Machine-learning estimates, not calculations

## beta-Ga2O3, Ca on Ga's site next to Mg on Ga's site
estimated HSE06 results
remark: shallow levels aren't counted
transition level above valence band (+1/0): 0.62 eV

## bixbyite In2O3 [Ia-3], phosphorus replacing an indium atom paired with an oxygen interstitial
ML-estimated HSE06 results
remark: shallow levels aren't counted
ε(+2/0) − E_V: 1.71 eV

## 4H-SiC, Si on C's site next to a vacancy of C
ML-predicted HSE06 results
remark: shallow levels aren't counted
+1/0 charge-state transition energy above the VBM: 1.52 eV

## α-quartz SiO2, Cu interstitial as a nearest neighbour of a single O interstitial
ML-predicted HSE06 results
complex binding energy with E_F at the valence band's top: -0.6 eV

## zinc-blende GaP [F-43m], single As atom replacing P in the first coordination shell of a single Si atom replacing Ga
surrogate HSE06 results
binding energy (positive if they attract) (between neutral defects): 0.02 eV

## zinc-blende GaAs, S_As substitution beside a B_Ga substitution
ML-HSE06 results
defect-pair binding energy for B_Ga(0) + S_As(+1) → B_Ga–S_As(+1): -0.27 eV

## crystalline InGaZnO4, with Ga and Zn ordered in rows, complex of As at an O site and a Sc atom occupying a Zn site
ML-HSE06 results
remark: shallow levels aren't counted
+1/0 ionization level above the VBM: 1.76 eV

## wurtzite ZnO, Ga on Zn's site next to interstitial Ni
ML-HSE06 results
binding energy when E_F lies at the conduction band's bottom: -0.01 eV

## CdTe [F-43m], interstitial P diffusion, zinc-blende, charge +3
ML-r2SCAN results
long-range migration barrier: 0.96 eV

## corundum (Al2O3), C substituting for O next to interstitial O
surrogate HSE06 results
binding energy of the complex formed via C_O(-2) + O_i(-2) → C_O–O_i(-4): -0.45 eV

## zinc-blende InP, Mn on In's site next to interstitial Be
estimated HSE06 results
binding energy of the neutral pair: 1.93 eV

## C [Fd-3m], migration of interstitial Ti, diamond-cubic, charge +1
surrogate HSE06 results
migration barrier: 1.85 eV

## BN [F-43m], Ta substituting for B beside Cu in place of one B atom
ML-HSE06 results
binding energy (positive if they attract) (Fermi level at the valence band's top): 0.51 eV

## cubic Sc2O3 [Ia-3], substitutional Ga on the Sc sublattice next to a Zn atom occupying a Sc site
estimated HSE06 results
binding energy (positive if they attract) (Ga_Sc(0) + Zn_Sc(-1) → Ga_Sc–Zn_Sc(-1)): 0.17 eV

## tetragonal SrTiO3, selenium replacing an oxygen atom beside a Mg_Ti substitution
surrogate HSE06 results
binding energy with pair and constituents neutral: 1.67 eV

## wurtzite GaN, complex of tin substituting for gallium and a nitrogen interstitial
estimated HSE06 results
charge-conserving binding energy for Sn_Ga(+1) + N_i(0) → Sn_Ga–N_i(+1): -0.13 eV